Estimates, from a fitted model

Table. ML-estimated lattice constant a [Å].
I-43d In3Li12Ge4: 8.57
P63/m Sn3Cs2TiO9: 7.53
P4/mmm WPdMn2: 3.222
P42/mnm WRh2O6: 4.549
Fm-3m GaFeCoRu: 5.718
P63/mmc CuMoP2: 3.408
R-3 Fe0.25Mn0.25Cd0.23Hg0.02In0.17PSe3: 8.40
P6/mmm YbGaSi: 4.144